Machine-learning estimates for materials that may not exist:

* trigonal AcCs$_3$O$_9$U$_2$ [#164]: ML-r2SCAN shifted to the HSE06 gap Abbe number 25.9
* triclinic In$_2$O$_6$Zn$_3$ [#1]: ML-HSE predicted minimum direct energy gap 2.34 eV
* tetragonal GaV$_2$ [#140]: ML-r²SCAN density of states at the Fermi level with spin-orbit coupling 0.600 per eV per atom
* tetragonal FeTa$_3$ [#123]: ML-r²SCAN unscreened intraband plasma energy 5.28 eV
* orthorhombic Cu$_3$Ga$_4$Ti$_2$ [#64]: ML-r²SCAN optical reflectivity R at 633 nm 53.1 %
* triclinic BaGa$_8$N$_8$O$_8$Sr$_7$ [#2]: ML-r²SCAN mean LO phonon frequency ω$_{LO}$ 48.7 meV
* triclinic Cl$_2$F$_2$In$_2$Ru [#2]: ML-r2SCAN+U+rVV10 shifted to the HSE06 gap photon energy hν at the 1 per micron onset of direct absorption 2.26 eV
* trigonal IrNiTa$_4$ [#164]: ML-r²SCAN 13 component of the elastic stiffness tensor in Voigt notation 161 GPa
* orthorhombic Al$_{14}$SiZn [#38]: ML-r²SCAN optical reflectivity R at 550 nm 91.8 %
* NaPaCS [R-3m]: ML-r2SCAN shifted to the HSE06 gap real part of the refractive index for E ∥ c at 589 nm 3.05
* La3Mg2Pt2Si4 [Immm]: ML-r²SCAN optical reflectivity R at 450 nm 47.3 %
* monoclinic AlGa$_3$S$_6$Se$_2$Zn$_2$ [#11]: ML-r²SCAN F$_{vib}$ including zero-point energy at 200 K 20.1 meV atom⁻¹